Surrogate-model predictions

surrogate r²SCAN run on hexagonal La2O3 (P-3m1), lanthanum-vacancy-assisted migration of lanthanum-site nickel, doubly negative finished: migration barrier = 1.9 eV
ML-estimated r²SCAN run on HfO2 (Pca21), Ba migration by the interstitial mechanism, polar orthorhombic, charge +2 finished: migration barrier = 2.01 eV
ML-predicted HSE run on wurtzite BeO (P6_3mc), oxygen-vacancy-assisted migration of oxygen-site sulfur, net charge 0 finished: migration barrier = 5.1 eV
surrogate HSE run on wurtzite ZnO (P6_3mc), gallium interstitial migration, singly positive finished: migration barrier = 0.86 eV
ML-predicted r²SCAN run on zinc-blende AlAs (F-43m), tantalum interstitial migration, net charge 0 finished: migration barrier = 1.79 eV
ML-predicted r²SCAN run on bixbyite Sc2O3 (Ia-3), scandium-vacancy-assisted migration of scandium-site iron, triply negative finished: migration barrier = 2.28 eV
estimated r²SCAN run on zinc-blende ZnTe (F-43m), gallium interstitial migration, singly positive finished: migration barrier = 0.97 eV
ML-estimated r²SCAN run on orthorhombic YF3 (Pnma), palladium interstitial migration, doubly positive finished: migration barrier = 1.79 eV